These calculated values have been blurred a little, so none is exact

4H-SiC, C on Si's site next to Si on C's site by approximate HSE06 → stabilization energy of the pair in C_Si(0) + Si_C(0) → C_Si–Si_C(0) 2.11 eV